This document contains no calculations or measurements, only machine-learned estimates of what each named method would give. Some random noise has been added.

In surrogate r2SCAN, the separation energy per unit area (after relaxation, impurity kept on the side that minimizes the energy) associated with the Pb(111)/CrB-type NbB(010) boundary decorated with 0.82 ML of F (remark: not checked against measurements) is 0.7 J/m².
The surrogate r2SCAN number for the segregation energy (dopant energy at the best interface site minus that inside the semiconductor) of an interstitial C atom where PdAs2 meets Si(001) (remark: an idealized interface) is -1.71 eV.
For the film-substrate work of separation (including relaxation, with the impurity remaining on the surface where it is more stable) for rock salt-type TiN(001) coated with Nb(110), with 1 ML of N at the boundary (remark: not checked against measurements), the surrogate r2SCAN value is 0.51 J/m².
The surrogate r2SCAN value of the interfacial segregation energy (energy at the preferred interface site, taking the semiconductor interior as zero) for interstitial Fe at an interface site in the Nb (bcc)/Si(110) stack (remark: an idealized interface) is -2.67 eV.
Checked the surrogate r2SCAN segregation energy (dopant energy at the best interface site minus that inside the semiconductor) for the amorphous TaYO4/Si(001) heterointerface hosting an interstitial B atom (remark: an idealized interface; a learned potential made the glass) and got -2.39 eV.
With surrogate r2SCAN+rVV10, the work of adhesion (energy per area to part the interface into relaxed surfaces, leaving the impurity where the energy is lower) for the CoAl(110)/TaN(11-20) (ε-TaN structure) boundary decorated with a sheet density of 6.4e14 F atoms per cm² (remark: this method has passed no lab check, and failed one on pairs that react) is about 0.7 J/m².
The surrogate r2SCAN data give the solute segregation energy (energy with the dopant at its preferred interface site less that with it in the semiconductor) for one H atom in an interstitial position at the PdSi/SiGe(110) interface (remark: an idealized interface) as -1.19 eV.
